Machine-learning estimates (not simulated directly):

Compound, Theory, Remark, Result
Fm3̄m Cs₂ZrCl₆ (110)/F4̄3m LiZnP (110) heterojunction, ML-r²SCAN+rVV10 with HSE06 band edges, -, conduction band step from LiZnP to Cs₂ZrCl₆ -0.94 eV
Pnma P₂O₅ (100)/R3̄m RbSmO₂ (101̄1) heterojunction, ML-r²SCAN+rVV10 with HSE06 band edges, 4f levels left out, conduction band step from RbSmO₂ to P₂O₅ -2.34 eV
Fm3̄m BaS (100)/P6₃/mmc MoS₂ (0001) heterojunction, ML-r²SCAN+rVV10 with HSE06 band edges, -, conduction band step from MoS₂ to BaS 1.95 eV
I4/mmm Ba₂ZrO₄ (110)/Fm3̄m BaF₂ (111) heterojunction, ML-r²SCAN+rVV10 with HSE06 band edges, -, conduction band step from BaF₂ to Ba₂ZrO₄ -1.01 eV
F4̄3m GaAs (110)/Fm3̄m CaTe (100) heterojunction, ML-r²SCAN+rVV10 with HSE06 band edges, -, conduction band step from CaTe to GaAs -0.49 eV
I4̄2d CuAlS₂ (110)/F4̄3m SiC (110) heterojunction, ML-r²SCAN+rVV10 with HSE06 band edges, -, conduction band step from SiC to CuAlS₂ 1.21 eV
F-43m AlP(110) on Pbam PbZrO3(001), ML-r²SCAN+rVV10 with HSE06 band edges, -, conduction band step from PbZrO₃ to AlP 0.43 eV
P3̄m1 CaMg₂As₂ (0001)/P6₃/mmc ScAl₃C₃ (0001) heterojunction, ML-r²SCAN+rVV10 with HSE06 band edges, -, conduction band step from ScAl₃C₃ to CaMg₂As₂ 0.25 eV
"P3̄1m Li₂ZrF₆ (101̄0)/Fd3̄m Si (111) heterojunction, coincidence cell 2", ML-r²SCAN+rVV10 with HSE06 band edges, -, conduction band step from Si to Li₂ZrF₆ 1.76 eV
"Fm3̄m PbS (100)/I4̄2m Zr₃GeO₈ (101) heterojunction, coincidence cell 2", ML-r²SCAN+rVV10 with HSE06 band edges, -, conduction band step from Zr₃GeO₈ to PbS -2.14 eV
P21/c ZrO2(11-1) on C2/m In2Si2O7(110), ML-r²SCAN+rVV10 with HSE06 band edges, -, conduction band step from In₂Si₂O₇ to ZrO₂ 1.17 eV
"Fd3̄m ZnGa₂O₄ (100)/P4̄m2 AlInP₂ (112) [zincblende (110)] heterojunction, coincidence cell 3", ML-r²SCAN+rVV10 with HSE06 band edges, -, conduction band step from AlInP₂ to ZnGa₂O₄ -0.61 eV
P6₃/m Ba₄Ta₂O₉ (0001)/Pm3̄m CsPbF₃ (100) heterojunction, ML-r²SCAN+rVV10 with HSE06 band edges, -, conduction band step from CsPbF₃ to Ba₄Ta₂O₉ 1.34 eV
F-43m GaP(100) on Fm-3m RbH(100), ML-r²SCAN+rVV10 with HSE06 band edges, -, conduction band step from RbH to GaP 0.30 eV
P4/nmm WO₃ (001)/C2/m As₂Te₃ (001) heterojunction, ML-r²SCAN+rVV10 with HSE06 band edges, -, conduction band step from As₂Te₃ to WO₃ -1.36 eV
Pnma SrHfO₃ (010)/Fm3̄m GeTe (110) heterojunction, ML-r²SCAN+rVV10 with HSE06 band edges, -, conduction band step from GeTe to SrHfO₃ 2.09 eV
Fd3̄m Ge (110)/I4̄2m Cu₂HgSiTe₄ (110) heterojunction, ML-r²SCAN+rVV10 with HSE06 band edges, -, conduction band step from Cu₂HgSiTe₄ to Ge 0.41 eV
P3121 BiPO4(10-10) on P-3m1 CaZn2P2(10-11), ML-r²SCAN+rVV10 with HSE06 band edges, -, conduction band step from CaZn₂P₂ to BiPO₄ -0.17 eV
R3̄m Ge₄As₂Te₇ (0001)/R3̄ BaSnF₆ (011̄2) heterojunction, ML-r²SCAN+rVV10 with HSE06 band edges, -, conduction band step from BaSnF₆ to Ge₄As₂Te₇ -1.09 eV
F4̄3m TbNiSb (110)/P4₂/mnm TiO₂ (110) heterojunction, ML-r²SCAN+rVV10 with HSE06 band edges, 4f levels left out, conduction band step from TiO₂ to TbNiSb 0.01 eV
"F4̄3m GaN (110)/P4/nmm LaCuOS (001) heterojunction, coincidence cell 3", ML-r²SCAN+rVV10 with HSE06 band edges, -, conduction band step from LaCuOS to GaN -1.00 eV
F4̄3m ZnTe (110)/P4/nmm LaSF (001) heterojunction, ML-r²SCAN+rVV10 with HSE06 band edges, -, conduction band step from LaSF to ZnTe 1.54 eV
I-42d CuAlSe2(110) on Fm-3m GeTe(100), ML-r²SCAN+rVV10 with HSE06 band edges, -, conduction band step from GeTe to CuAlSe₂ 0.95 eV
"Pm3̄m Na₃OCl (110)/P4₂/mnm SnO₂ (110) heterojunction, coincidence cell 2", ML-r²SCAN+rVV10 with HSE06 band edges, -, conduction band step from SnO₂ to Na₃OCl 3.05 eV